Predictions of a model fitted to DFT for real and hypothetical materials (not calculations).

Calculations on BeTc(NH3)2(OH)6 (P-1) with ML-r²SCAN+rVV10 yield a shear-wave speed c_s of 2.40 km s⁻¹.
With ML-r²SCAN+rVV10, we obtain for Sr3BaTe4 (Cmmm) (at 300 K) a frequency at 90% cumulative lattice thermal conductivity of 88 cm-1.